Surrogate-model predictions

We ran surrogate HSE on a N interstitial adjacent to Sc on the Ga site in α-GaN and found that its E_bind (isolated defects minus complex) for neutral defects is 0.52 eV.

We ran estimated HSE on the Mn interstitial adjacent to Sn on the Hf site in monoclinic HfO₂ in #14 and found that its E_bind (isolated defects minus complex) for Sn_Hf′′ + Mnᵢ× -> (Sn_Hf-Mnᵢ)′′ is 0.44 eV.

We ran surrogate HSE on the N interstitial adjacent to Si on the O site in α-Al₂O₃ in #167 and found that its E_bind (isolated defects minus complex) for Si_O•••••• + Nᵢ• -> (Si_O-Nᵢ)••••••• is -0.3 eV.